Throughout this document, values are a machine-learned model's estimates of what the named functional would produce, not calculations or measurements. Some random noise has been added.

Here the best-site segregation energy (interface minus semiconductor interior) for an extra Pt atom between lattice sites at the Ge(111) face beneath a layer of Ag (remark: an idealized interface) is given by ML-estimated r²SCAN as -1.2 eV.
The short answer is that the ML-estimated r²SCAN dopant segregation energy (positive if the dopant prefers the semiconductor interior to every interface site) for substitutional Bi on the Si site in the interfacial region of Ni3Ge (Cu3Au type)/SiGe(001) (remark: an idealized interface) is -1.1 eV.
With the ML-estimated r²SCAN functional, the segregation energy for Se on a host lattice site at an interface site in the LaCu2 (relaxed from COD 1524225)/Si(001) stack (remark: an idealized interface) works out to -3.05 eV.
When B at a site normally held by Si placed at the ZrNi2Si2-on-Si(001) interface (remark: an idealized interface) is treated with ML-estimated r²SCAN, the best-site segregation energy (interface minus semiconductor interior) is -0.8 eV.
For the segregation energy (energy change on moving the dopant from inside the semiconductor to its most stable interface site) of As on the Si sublattice at the interface between Hf3Si2 (U3Si2 type) and Si(111) (remark: an idealized interface), ML-estimated r²SCAN yields -0.7 eV.
Within ML-estimated r²SCAN, the best-site segregation energy for one Zr atom in an interstitial position placed at the a-La2O3-on-Si(001) interface (remark: an idealized interface; a learned potential made the glass) comes to -1.0 eV.
Density functional theory with ML-estimated r²SCAN puts the solute segregation energy (energy with the dopant at its preferred interface site less that with it in the semiconductor) for Ge at a site normally held by Si sitting between the Ti3Rh5 film and the Si(111) surface (remark: an idealized interface) at -0.1 eV.
